Approximate values: calculated results with some random noise added.

For Si₀.₅Ge₀.₅ on (111) Si with Ga substitution for either Ge or Si at the interface (1.95 x 10^14 cm^-2) (remark: the alloy is an ordered stand-in), we find the approximate r2SCAN E_seg (from bulk Si) to be -0.20 eV.
Turning to the Mg–vacancy complex (Mg_Al–Va_La) in rhombohedral AlLaO₃ (remark: the host may rearrange around Mg_Al–v_La(+1); a lower state of Mg_Al–v_La(+1) may be missing), the approximate HSE06 pairing energy for Mg_Al× + Va_La• -> (Mg_Al-Va_La)• (energy cost of separating the pair) amounts to about 1.7 eV.
For In hopping between interstitial positions in zircon-type ZrSiO₄ (I4₁/amd, q = +3), the migration energy along [0 0 1] at the approximate r2SCAN level of theory is 0.3 eV.
In approximate r2SCAN, the solute-vacancy binding energy (positive = attractive) associated with Zn migration by the vacancy mechanism in W (Im-3m, bcc, on W's site, paired with a vacancy of W) is about 0.24 eV.
The entry for interstitial Li at the Ge/Si₀.₂₅Ge₀.₇₅(001) interface (1.59 x 10^14 cm^-2) (remark: the alloy is an ordered stand-in) records the approximate HSE06 ΔE (interface interstitial minus main interface site) as about 0.0 eV.
The segregation energy with respect to a bulk site obtained with approximate r2SCAN (VASP, relaxed, cells: 2) for Al substituting for Si in plane 3 (site 1, 4 Si neighbors) at the a-Ti₀.₅₀Si₀.₅₀/Si interface, sample 11 is -0.4 eV.
As for crystalline ZrC in contact with amorphous Al₂O₃, with 7 O/nm² at the interface (remark: a learned potential made the glass), the unrelaxed interfacial separation energy per unit area with approximate r2SCAN comes out at 2.02 J m-2.
We report the approximate r2SCAN three-dimensional diffusion barrier (upper limit) for Ru hopping between interstitial positions in hexagonal La₂O₃ (P3̄m1, q = +1, unpaired electrons: 1) as 2.6 eV.
The table lists the approximate r2SCAN energy of the lowest-lying structure found with net charge 0 and pair distance 4.56 Å, referenced to the closest pair for Cu on Zn's site next to In on Zn's site in wurtzite ZnO (P63mc) as about 0.18 eV.
The approximate r2SCAN with HSE06 band edges Ec − EF at the interface for HfNi2Ga on 4H-SiC(000-1) (remark: this method failed its lab check) is 2.04 eV.
The (-1/-3) CTL below the CBM obtained with approximate HSE06 for the vacancy–H complex (Va_O–Hᵢ) in bromellite (BeO) is about 1.09 eV.
